Machine-learning estimates, not calculations

{"formula": "Th(111) [Fm-3m]/ScPt(111) [Pm-3m] stack", "xc": "ML-estimated r²SCAN+rVV10", "work of separation [J/m²]": 2.97}